thallium yttrium oxide TlYO3 (P21/m, no. 11), (001) surface | ML-r2SCAN | ionisation energy 6.21 eV
Zr2SiN4 (P212121), (010) surface | ML-PBEsol | ionisation energy 5.29 eV
Ba2Ce2DyInI15Cl (P21/c), (100) surface | ML-r²SCAN+rVV10 (remark: 4f levels left out) | ionisation energy 6.01 eV
Sr11InP9 (Iba2), (010) surface | ML-r²SCAN+rVV10 | ionisation energy 3.41 eV
thallium scandium chromium oxide TlScCr2O8 (C2/c, no. 15), (100) surface | ML-r2SCAN | ionisation energy 7.42 eV
LiSbTe2(10-14) surface (R-3m, no. 166) | ML-r2SCAN | ionisation energy 4.72 eV
ordered Hg0.5Cd0.25Zn0.25S(100) surface (I-4, no. 82) | ML-r²SCAN+rVV10 | ionisation energy 5.98 eV
NdTe2F6(10-1) surface (P-1, no. 2) | ML-r²SCAN+rVV10 (remark: 4f levels left out) | ionisation energy 6.09 eV
sodium neodymium technetium oxide Na2NdTcO6 (P21/c, no. 14), (001) surface | ML-r2SCAN (remark: 4f levels left out) | ionisation energy 5.16 eV
sodium lithium magnesium fluoride Na2LiMgF5 (Ima2, no. 46), (100) surface | ML-r²SCAN+U | ionisation energy 7.61 eV
yttrium telluride Y2Te3 (Fddd, no. 70), (010) surface | ML-r²SCAN+rVV10 | ionisation energy 5.21 eV
strontium protactinium molybdenum fluoride Sr7Pa4MoF44 (P1, no. 1), (001) surface | ML-r2SCAN | ionisation energy 8.40 eV
ordered Ba0.25Sr0.75ReN3(021) surface (Pna21, no. 33) | ML-r2SCAN | ionisation energy 4.50 eV
Zn2MnSbO6(010) surface (P1, no. 1) | ML-r2SCAN | ionisation energy 5.85 eV
AgSbO3(100) surface (Cmce, no. 64) | ML-r2SCAN | ionisation energy 5.75 eV
hafnium tin selenide HfSnSe4 (P4122, no. 91), (210) surface | ML-r²SCAN+rVV10 | ionisation energy 5.79 eV